A machine-learned model estimated all of the following values to approximate the stated functional; they are not calculations or measurements. Some random noise has been added.

Note that the ML-predicted HSE06 binding energy (positive if they attract) (between neutral defects) for substitutional vanadium on the Ga site adjacent to an interstitial Li atom in indium gallium zinc oxide (InGaZnO₄) (P2/m, an ordered alloy) is 0.1 eV.
Method: ML-predicted HSE06; property: capture energy (drop in energy on adding one neutral interstitial to the neutral cluster); structure: an interstitial Hf atom held at the vacancy-dopant cluster TeV in diamond-cubic Ge; value: 2.5 eV.
Going by ML-predicted HSE06, the pair binding energy for neutral pair from neutral constituents (energy cost of separating the pair) for F on N's site next to Ta on B's site in BN (F-43m) should be 0.66 eV.
With exchange and correlation described by ML-predicted HSE06, the binding energy of the complex for neutral pair from neutral constituents (energy released on pairing) for a pair made of interstitial Ti and interstitial Nb in zinc-blende ZnS (F-43m, no. 216) is 2.8 eV.
The E_bind (neutral defects, > 0 is attractive) for a Sc-on-Ti substitution neighboring a Se-on-O substitution (Sc_Ti–Se_O) in rutile titanium dioxide (P42/mnm), according to ML-predicted HSE06, is 0.46 eV.
In this work, the relaxed work of separation (impurity left on the energetically preferred surface) for a layer of Al3Sc(111) on a substrate of B-terminated VB2(0001) (aluminium diboride type) with a sheet density of 1.1e15 Si atoms per cm² sandwiched between them (remark: not checked against measurements) at the ML-predicted r2SCAN level is 1.8 J/m2.
As for interstitial Nb next to interstitial S in zinc-blende GaSb (F-43m), the binding energy of the complex for neutral pair from neutral constituents (> 0 is attractive) with ML-predicted HSE06 comes out at about 1.0 eV.
The value we adopt for the ML-predicted HSE06 binding energy (positive if they attract) (between neutral defects) of the Cl-Pd pair (Cl_i–Pd_i) in silicon is 0.7 eV.
Modelling a complex of a substitutional Pt impurity at the Ge site and a substitutional Se impurity at the Si site in zincblende SiGe (ordered arrangement of the alloy atoms) with ML-predicted HSE06, one finds that the association energy (neutral defects, positive means attraction) is about 1.82 eV.
At the ML-predicted r2SCAN level, the dopant segregation energy for P at a site normally held by Si at the Rh (fcc)/Si(001) interface (remark: an idealized interface) is -1.16 eV.
ML-predicted HSE06 predicts the interstitial binding energy (relative to the existing neutral cluster and a distant neutral interstitial, positive if bound) for the B interstitial trapped by a dopant-vacancy complex of composition Se3V in Ge to be 1.14 eV.
The value we adopt for the ML-predicted HSE06 binding energy (positive if they attract) (between neutral defects) of a defect pair of nickel at an interstitial site and a substitutional indium impurity at the zirconium site in zirconium silicate (ZrSiO₄) (I4₁/amd) is 5.3 eV.
